{"compound": "Ca₃Mo₄", "space_group": "I4/mmm", "method": "ML-PBEsol", "G [GPa]": 27.4}
{"compound": "BiCu₂SbS₄", "space_group": "P2₁/m", "method": "ML-r2SCAN", "G [GPa]": 26.3}
{"compound": "CaSr₂Mg", "space_group": "I4/mmm", "method": "ML-r2SCAN", "G [GPa]": 9.5}
{"compound": "Na₆Pa₃Si₂Bi₃O₂₂", "space_group": "R3", "method": "ML-r2SCAN+rVV10", "G [GPa]": 47.9}
{"compound": "Sr₂₁B₆N₂₀", "space_group": "P2", "method": "ML-r2SCAN+rVV10", "G [GPa]": 24.7}
{"compound": "Li₂WSe₄", "space_group": "I-4", "method": "ML-r2SCAN+rVV10", "G [GPa]": 8.9}
{"compound": "Sr₂SbPd₅Pt", "space_group": "P-6m2", "method": "ML-r2SCAN+rVV10", "G [GPa]": 35.1}
{"compound": "Sr₂GaSi₃", "space_group": "Fmmm", "method": "ML-r2SCAN", "G [GPa]": 40.5}
{"compound": "SnIr₂O₇", "space_group": "Immm", "method": "ML-r2SCAN+rVV10", "G [GPa]": 98}
{"compound": "K2Se", "space_group": "Fm-3m", "method": "ML-r2SCAN+rVV10", "G [GPa]": 8.8}
{"compound": "Mn2Ni5", "space_group": "P-1", "method": "ML-r2SCAN", "G [GPa]": 82}
{"compound": "Sr₆Zn₅", "space_group": "Immm", "method": "ML-r2SCAN", "G [GPa]": 14.5}
{"compound": "LiPd2Mg", "space_group": "Fm-3m", "method": "ML-r2SCAN", "G [GPa]": 40.4}
{"compound": "Rb2KMoF6", "space_group": "Fm-3m", "method": "ML-r2SCAN+U", "G [GPa]": 15.2}
{"compound": "Ba₂Cu₂Te₂S", "space_group": "C2/m", "method": "ML-r2SCAN+rVV10", "G [GPa]": 22.0}
{"compound": "SrMg₂Au₂Si₂", "space_group": "R-3m", "method": "ML-r2SCAN", "G [GPa]": 42.9}
{"compound": "Tb₃₅Bi₃B₇Se₄O₂₈", "space_group": "P2₁/m", "method": "ML-r2SCAN+rVV10", "G [GPa]": 64}
{"compound": "CrPd₉In₂", "space_group": "P4/mmm", "method": "ML-r2SCAN", "G [GPa]": 48.2}
{"compound": "ordered Ba₁.₅Sr₀.₅V₂O₇", "space_group": "Cm", "method": "ML-r2SCAN", "G [GPa]": 23.1}
{"compound": "HfMoPo", "space_group": "I4mm", "method": "ML-r2SCAN", "G [GPa]": 28.3}
{"compound": "V₇Bi₇Sb₈O₄₀", "space_group": "P-1", "method": "ML-r2SCAN", "G [GPa]": 36.8}
{"compound": "Fe₁₅Pd₄₄Be", "space_group": "P4/m", "method": "ML-r2SCAN", "G [GPa]": 65}
{"compound": "AuPt₇", "space_group": "Pmmn", "method": "ML-r2SCAN", "G [GPa]": 47.5}
{"compound": "AgBiO₂", "space_group": "P2₁/m", "method": "ML-r2SCAN+D4", "G [GPa]": 16.8}